Within ML-r2SCAN with HSE06 band edges, the indium triphosphide–AlGaSb2(110) interface (remark: this method failed a lab check) is found to have a Schottky barrier Φn of 0.46 eV.
Within ML-r²SCAN, the Ca2LiRh3 (10-11) surface in R-3m is found to have an electron work function of 2.57 eV.
crystalline HfW on zirconia was studied in ML-r²SCAN (remark: a learned potential made the glass; this method failed a lab check), where its Φm,eff equals 3.62 eV.
Within ML-HSE06 + spin-orbit coupling, the In0.3125Ga0.6875As–In0.1875Al0.8125Sb heterointerface (substrate: GaSb(001)) (remark: this method failed a lab check) is found to have a CBO (In0.1875Al0.8125Sb relative to In0.3125Ga0.6875As) of 1.31 eV.
Within ML-r²SCAN, the CoTa5 (131) surface in Cmmm is found to have a surface formation energy of 2.63 J/m^2.
non-crystalline GaLiOx (Ga:Li = 64:36) was studied in ML-r2SCAN+rVV10 (remark: a learned potential made the glass), where its density equals 4.37 g cm⁻³.
A single V ↔ Zn site swap in Se7V2Zn2 in C2/c (charge: 0) was studied in ML-r²SCAN, where its site-exchange energy for two neighboring atoms equals 1.30 eV.
BGaO6P2 in R3 (temp. 300 K) was studied in ML-r2SCAN+U, where its κL (isotopically pure) equals 2.50 W/(m·K).
Within ML-r²SCAN, ClMoO4Tb in C2/m is found to have a shear modulus μ of 22.5 GPa.
Cl3La4NO3 in P6_3mc (temp. 300 K) was studied in ML-r²SCAN, where its κL (isotopically pure) equals 2.00 W/(m·K).
A Va_Na center in Ga4LaNaTe8 in Fddd was studied in ML-DD-RSH-CAM (remark: further charges may be stable), where its (+/0) CTL above the VBM equals 0.02 eV.
Within ML-r²SCAN, non-crystalline AlTiLaOx (Al:Ti:La = 51:40:9) (remark: a learned potential made the glass) is found to have a DC dielectric constant of 17.1.
amorphous As46Ta28Sc26 oxide was studied in ML-r²SCAN (remark: a learned potential made the glass), where its E_form equals -2.63 eV/atom.
Within ML-r2SCAN+D3, non-crystalline Ge–Sb–Se (78 at.% Ge, 12 at.% Sb and 10 at.% Se) (remark: a learned potential made the glass) is found to have an E_form of -0.04 eV/atom.
CoHf3N4 in C2/m was studied in ML-r2SCAN, quasi-harmonic to first order, where its average linear CTE at room temperature (r2SCAN) equals 7.2 10⁻⁶/K.
non-crystalline Ga–Ge–Se–S (6 at.% Ga, 11 at.% Ge, 45 at.% Se and 38 at.% S) was studied in ML-r2SCAN+D3 (remark: a learned potential made the glass), where its E_form equals -0.10 eV/atom.
A Va_O center in Mo2O8Pb in P-31c (growth conditions giving the lowest defect formation energy) was studied in ML-r2SCAN+rVV10 with HSE06 band edges (remark: further charges may be stable), where its formation energy (EF = Eg/2) equals 1.03 eV.
Within ML-r²SCAN, the AgAl5Se8 (100) surface in C2 is found to have an ionization energy of 5.79 eV.
Within ML-r²SCAN, the yttrium metaborate (011) surface in Ibam is found to have a surface formation energy of 0.77 J/m^2.
Within ML-r2SCAN+rVV10 with HSE06 band edges, a zirconium carbide (100) contact to WSSe monolayer (Se side down) (remark: this method failed a lab check) is found to have a Schottky barrier Φn of 0.66 eV.
Within ML-r²SCAN, AlHoNi in Pnma is found to have an ωp of 3.36 eV.
Mg on Bi's site in Bi2CuSbO6 in P21/c (in the growth that favours it most) was studied in ML-r2SCAN with HSE06 band edges (remark: further charges may be stable), where its formation energy (EF = Eg/2) equals 0.44 eV.
Within ML-GGA-PBEsol, InMo3N5 in Cm is found to have a bulk modulus B of 153 GPa.
AlC4PSi4 in Pmn2_1 was studied in ML-r²SCAN, where its bulk modulus B equals 199 GPa.
Within ML-r2SCAN+rVV10, Ga2HfTc in P-42_1m is found to have a shear modulus μ of 76 GPa.
Within ML-r2SCAN with HSE06 band edges, the Zr6FeAl2–zinc oxide (0001) interface (remark: this method failed a lab check) is found to have a Schottky barrier Φn of -0.45 eV.
Within ML-r²SCAN, a dilute Ru solute in Zr in Im-3m is found to have a ΔH_sol (elemental solute reference) of -0.19 eV.
Within ML-r²SCAN, Al6PdSi2 in P-62m is found to have a shear modulus μ of 37.1 GPa.
Within ML-r2SCAN+rVV10, the indium(101)–yttrium fluoride (010) interface (remark: this method failed a lab check) is found to have an interfacial work of separation of 0.27 J/m^2.
Within ML-r²SCAN, a single In ↔ Ta site swap in CInNbTa in P6_3/mmc (charge: 0) is found to have a site-exchange energy for two neighboring atoms of 3.12 eV.
Within ML-r2SCAN+rVV10, the titanium aluminide (101)–Ti-ended titanium diboride (0001) interface (remark: this method failed a lab check) is found to have an interfacial work of separation of 4.39 J/m^2.
the La0.5Bi0.5Sc0.25Lu0.75O3–strontium hafnate heterointerface (substrate: BaSn0.5Ge0.5O3(001)) was studied in an ML model of a dielectric-dependent hybrid + spin-orbit coupling (remark: this method failed a lab check), where its VBO (La0.5Bi0.5Sc0.25Lu0.75O3 relative to SrHfO3) equals 1.41 eV.